These calculated values have been blurred a little, so none is exact.

Using approximate r2SCAN+rVV10, we find that the work of separation for Ti5Se4(110) on tantalum nitride (10-11) [P-6m2] is about 2.28 J/m².
The approximate r2SCAN+rVV10 data give the work of separation for xenon difluoride (110) on Ba2HfS4(001) as about 0.4 J/m².
Approximate r2SCAN+rVV10 predicts the work of separation for I4/mcm Ta2Si(112) on Fd-3m C(111) (remark: this method failed a lab check: work of separation) to be about 5.4 J/m².
Going by approximate r2SCAN+rVV10, the work of separation for gallium arsenide (111)B on strontium uranate (01-12) should be 1.04 J/m².
Within approximate r2SCAN+rVV10, the work of separation for magnesium tetraboride (100) on GST124(0001) comes to about 0.71 J/m².
As for C2/c BiVO4(010) on P21/m TiS3(001), the work of separation with approximate r2SCAN+rVV10 comes out at 0.28 J/m².
Next is aluminum phosphide (100) on copper antimony disulfide (001), where approximate r2SCAN+rVV10 puts the work of separation at 1.4 J/m².
For scandium monogermanide (111) on tantalum hemicarbide (0001), the work of separation at the approximate r2SCAN+rVV10 level of theory is 3.89 J/m².
The value we adopt for the approximate r2SCAN+rVV10 work of separation of the thallium(0001)–zinc blende-structured silicon carbide (110) interface (remark: this method failed its lab check) is 1.60 J/m².
The work of separation obtained with approximate r2SCAN+rVV10 for Ba3P4(010) on SmSI(0001) is 0.17 J/m².
With exchange and correlation described by approximate r2SCAN+rVV10, the work of separation for niobium(110) on copper gallium oxide (01-12) (remark: this method failed a lab check: work of separation) is about 2.8 J/m².
In this work, the work of separation for P-3m1 Ba5Nb4O15(0001) on Immm Li2PdO2(011) at the approximate r2SCAN+rVV10 level is 0.5 J/m².
